Estimates, from a fitted model

# ML-estimated enthalpy of formation from the elements [eV per atom]; ML-estimated volume modulus [GPa]; ML-estimated highest zone-center phonon frequency [cm⁻¹]
BiS0.3Se0.7I | -0.37 23.3 255
H2 Mg1 O5 Se1 | -1.51 47.9 2611
La2 Na3 | 0.03 15.2 166
Br1 Dy3 O4 (space group #63) | -3.68 100 604
H8 Sm10 | -0.49 56 856
Br6 Cs2 Re1 | -1.27 12.8 234
O3 Pr1 Y1 | -3.84 149 599
Cr1 Cu5 | 0.07 132 274
Al1 C1 Cr3 | -0.13 174 663
K3AlBN3 | -0.81 48.2 1620
Cs4 K6 Mo5 S20 | -1.07 14.9 510
Cl7 H15 N6 Nb2 | -0.72 14.8 2920
Cr1 H2 O4 | -1.32 21.0 2422
Hf4 Mo2 O20 Zr3 | -3.25 161 865
Zr1.03S0.04Se1.96 (space group P-3m1) | -1.52 35.8 271
Bi2 Gd1 | -0.71 55 126